# Output of a DFT surrogate for real and hypothetical materials (not calculations)

formula, space group, case, theory, remark, result
Lu2Ge2Se5, P-3m1, -, ML-r²SCAN, -, modulus of rigidity 18.6 GPa
In3RhBa3, C2/m, -, ML-r²SCAN, -, predicted electronic band gap 0.00 eV
Mn3Si, Pm-3n, "Mn and Si on each other's sites, charge: 0", ML-r²SCAN, -, site-exchange energy for two neighboring atoms 1.62 eV
AgTlScLaTe2Se2, P-1, -, ML-r²SCAN, -, effective mass of holes 0.49 m0
Pr6Hf10TlCuSe6S22, C2, -, ML-r²SCAN, -, ΔEf -1.88 eV per atom
nickel dichromate (NiCr2O7), C2/c, -, ML-r²SCAN, -, compression modulus 38.4 GPa
CuNdGe, P63/mmc, (10-12) facet, ML-r²SCAN, -, workfunction 3.41 eV
amorphous Ge40Te52Se8 (at.%), -, -, ML-r²SCAN+rVV10, a learned potential made the glass, E-modulus 24.5 GPa
Pm-3m RuAl(111) on P63/mmc MnTe(0001), -, -, ML-r²SCAN+rVV10, this method failed a lab check, work of separation per unit area 2.54 J m-2
Pt4SrP6, C2/c, -, ML-r²SCAN, -, total (electronic + ionic) dielectric constant 21.5
ZnSe(001) with a Fe3Ga overlayer, -, -, ML-r²SCAN, -, interfacial energy σ 2.03 J m-2
ErLi3Se2S, C222, (201) facet, ML-r²SCAN, 4f levels left out, IP 5.33 eV
amorphous (SiO2)0.77(TiO2)0.17(ZnO)0.06, -, -, ML-r²SCAN, a learned potential made the glass, predicted bandgap energy with band tails included 3.55 eV
AgSrAs, Pnma, -, ML-r²SCAN, -, compression modulus 58 GPa
ordered InSb0.5P0.5, P-4m2, -, ML-r²SCAN+rVV10, -, average linear thermal expansion coefficient at room temperature 5.1 10⁻⁶/K
amorphous Si71La28Y1 oxynitride with 37% N, -, -, an ML model of a learned potential, -, mass density ρm 3.96 g cm⁻³